# Output of a DFT surrogate for materials that may not exist

Formula, Symmetry, System, Functional, Remark, Result
AgCrGa2O4, No. 2, "Cr monovacancy, under the most favorable growth conditions for the defect", ML-r2SCAN with HSE06 band edges, further charges may be stable, energy of defect formation with the Fermi level at the gap centre 3.3 eV
Ra2MgMoO6, No. 225, -, ML-r2SCAN meta-GGA, -, electronic dielectric permittivity εel (r2SCAN meta-GGA) 4.6
Ni9Sb2Al, P4/mmm, -, ML-r2SCAN meta-GGA, -, plasma energy 2.4 eV
"Cu6Sn5(100) (C2/c) deposited on ZnAl2Se4(001) (I-4), lattice match 2", -, -, ML-r2SCAN+rVV10 with HSE06 band edges, this method failed a lab check, ΦBn 1.6 eV